| Compound | Symmetry | Functional | Reflectivity at 550 nm [%] |
|---|---|---|---|
| RhNi2Ca2 | R-3m, no. 166 | ML-r²SCAN+rVV10 | 52.5 |
| Zn3PdCa2 | P63/mmc, no. 194 | ML-r2SCAN meta-GGA | 68.0 |